Properties predicted by machine learning for known or invented materials:

* Rb2Tm2TiCu2S7 (P42/mcm, No. 132): ML-r²SCAN+rVV10 and r²SCAN stabilisation energy of the electron polaron 64 meV
* Th2NbPd4Sb4 (I-42m, No. 121): ML-r²SCAN stabilisation energy of the electron polaron 9 meV
* SrHgZnF6 (P-31c, No. 163): ML-r²SCAN stabilisation energy of the electron polaron 187 meV
* Li5NbO5 (C2/c): ML-r²SCAN stabilisation energy of the electron polaron 262 meV